Properties predicted by machine learning for possibly hypothetical materials (not simulated directly).

| Crystal | Symmetry | Method | Optical reflectivity R at 450 nm [%] |
|---|---|---|---|
| La3PtAl2 | Cmmm | ML-DFT-r2SCAN | 56.0 |
| Tm2Ni3Ga5 | Ibam, #72 | ML-DFT-r2SCAN | 44.3 |
| Ti2AlGe3 | Amm2, #38 | ML-DFT-r2SCAN | 50.9 |
| Al2ZrNi9 | P4/mmm, #123 | ML-DFT-r2SCAN | 58.6 |
| AgAl2Te3 | P-3m1 | ML-DFT-r2SCAN | 38.4 |
| BaGa3Co3Ni5Os9 | Pm | ML-DFT-r2SCAN | 58.1 |
| Ba3Ca4Br4 | Immm | ML-DFT-r2SCAN | 28.8 |
| Y3Sc9As8P4 | Pmmm, #47 | ML-r2SCAN+rVV10 | 40.4 |
| MgHg4Cd3 | I4/mmm, #139 | ML-DFT-r2SCAN | 83.6 |
| ScGaAl2 | Fm-3m, #225 | ML-DFT-r2SCAN | 65.4 |
| MgNiAg2 | P4/mmm | ML-DFT-r2SCAN | 59.4 |
| Y2Pd6BMg | R-3m, #166 | ML-DFT-r2SCAN | 53.1 |